SnAg2Y3 (Cmmm, No. 65); ML-r²SCAN; mean linear CTE at 300 K: 13.9 ppm/K
In impurity in HCP Co at T = 700 K; ML-r²SCAN; free energy of grain boundary segregation: -0.59 eV
Mg5YKS2O11 (Pc, No. 7); ML-r²SCAN; formation energy: -2.57 eV/atom
Ge3In2O6 (C2/m, No. 12); ML-HSE; predicted E_gap: 2.19 eV
largely disordered MoTi/a-Al2O3 stack; ML-r²SCAN (remark: a learned potential made the glass; this method failed a lab check); effective work function: 3.90 eV
Mn3Zr (I4/mmm), (001) surface; ML-r²SCAN; surface energy σ: 1.82 J/m^2
AgNbO3/PbTiO3 heterojunction, strained to KNb0.75Sb0.25O3 (001); an ML model of a dielectric-dependent hybrid + spin-orbit coupling (remark: this method failed a lab check); CBO (PbTiO3 − AgNbO3): 0.47 eV
CdNa2SbH (P21/m, No. 11); ML-r²SCAN+rVV10; hole effective mass: 0.47 mₑ
NiGe3 (Im-3, No. 204); ML-r²SCAN; plasma energy: 3.89 eV
Rb2K2CdAs2 (R-3m, no. 166), K and Rb on each other's sites, charge: 0; ML-r²SCAN+rVV10; energy required to interchange two atoms on nearby lattice sites: 0.09 eV
InTaF6 (P2/c); ML-PBEsol+U (remark: without LO-TO splitting); top zone-centre optical mode: 683 1/cm
CaBe5As4 (P2/m), (201) surface; ML-r²SCAN; ionization potential (IP): 4.10 eV
In3Fe (010) (Cmmm, No. 65); ML-RPBE; RPBE-calculated oxygen adsorption energy ΔE_O*: 0.35 eV
Ni6MgSc12 (Im-3, No. 204), neutral vacancy on the nickel sublattice (V_Ni), μ_Ni at the Ni-rich limit; ML-r²SCAN; formation energy E_f: 1.31 eV
CoZr5 (Cmmm, No. 65); ML-r²SCAN; predicted E_gap: 0.00 eV
monolayer WSSe (S side down) on Cu(100); ML-r²SCAN+rVV10; unrelaxed separation energy per unit area: 0.96 J/m^2